A machine-learned model estimated all of the following values to approximate the stated functional; they are not calculations or measurements. Some random noise has been added.

For the As-Fe pair (As_N–Fe_B) in h-boron nitride, the ML-estimated HSE06 association energy (energy released on pairing) for neutral pair from neutral constituents is 2.3 eV.
In the case of Mn_Si-Sb_O in sinoite (disilicon dinitride oxide), the binding energy Eb (positive = bound) for neutral pair from neutral constituents from ML-estimated HSE06 is about 2.7 eV.
As for Cr in an interstitial position complexed with a Cr-for-In substitution in CuAu-I ordered In₀.₅Ga₀.₅As (modeled as an ordered alloy), the E_bind for neutral pair from neutral constituents (energy cost of separating the pair) with ML-estimated HSE06 comes out at 1.6 eV.
With ML-estimated HSE06, the interstitial trapping energy for one Cu atom in an interstitial position held at a dopant-vacancy complex of composition MgV in Ge (remark: all defects neutral) is about 2.42 eV.
The value we adopt for the ML-estimated HSE06 defect binding energy (pair and separate parts all uncharged, positive means bound) of Se on the S sublattice and the Ta-on-Mo substitution side by side in 1L MoS$_{2}$ is 0.5 eV.
At the ML-estimated HSE06 level, the interstitial detachment energy (cost of moving the added interstitial far from the cluster, all species neutral) for α-germanium containing an extra F atom between lattice sites attached to the vacancy-dopant cluster Sb2V is 1.5 eV.
The entry for the interface between TiN(001) and HfO$_{2}$(111) (baddeleyite type) containing 9.2e14 atoms/cm² of S (remark: not checked against measurements) records the ML-estimated r2SCAN relaxed separation work as 0.1 J/m².
In the case of the Rh(001)-on-HfO$_{2}$(101) (tetragonal zirconia type) interface carrying 7.4e14 atoms/cm² of S (remark: not checked against measurements), the interfacial work of separation from ML-estimated r2SCAN is about 0.2 J/m².
For the B-Pd pair (B_i–Pd_i) in aluminum arsenide, ML-estimated HSE06 gives the pair binding energy for neutral pair from neutral constituents (positive = bound) as about 1.6 eV.
If you need the relaxed separation energy per unit area for Co(0001)/Al-terminated 211 MAX-structured V$_{2}$AlC(0001) with 6.0 atoms of Ti per square nanometre between film and substrate (remark: this method has passed no lab check, and failed one on pairs that react), ML-estimated r²SCAN+rVV10 gives 2.2 J/m².
When K(110)/Co2Si-structured Ni$_{2}$Si(100) with 1.83 ML of H between film and substrate (remark: not checked against measurements) is treated with ML-estimated r2SCAN, the work of adhesion (energy per area to part the interface into relaxed surfaces, leaving the impurity where the energy is lower) is about 0.9 J/m².
